Surrogate-model predictions

At the estimated HSE06 level, a Cl_i interstitial paired with an oxygen atom at an interstitial site in rock-salt MgO shows a binding energy (positive if they attract) (Cl_i(+1) + O_i(0) → Cl_i–O_i(+1)) of 0.44 eV.
At the ML-HSE06 level, the Ge_B-Sr_B complex in cubic BN (remark: shallow levels aren't counted) shows a position of the +1/0 level above the VBM of 1.28 eV.
At the estimated HSE06 level, the nearest-neighbour pair of C substituting for F and the Ca vacancy in fluorite CaF2 (remark: shallow levels aren't counted) shows a -1/-2 level, VBM-referenced of 6.2 eV.
According to surrogate HSE06, C replacing Al paired with the vanadium interstitial in alpha-aluminum oxide (space group #167) (remark: shallow levels aren't counted) has a (2−/3−) charge transition level below the CBM of 1.15 eV.